Output of a DFT surrogate (not first-principles results):

ML-HSE06 + SOC predicts that Si0.09375Ge0.90625/AlP0.75Sb0.25 on Ge(001) (remark: this method failed a lab check) has a conduction band step from the first layer to the second layer of -0.27 eV. ML-HSE06 + SOC gives In0.6875Al0.3125P/In0.5625Al0.4375As0.75P0.25 on In0.8125Al0.1875P(001) (remark: this method failed a lab check) a conduction band step from the first layer to the second layer of -0.17 eV.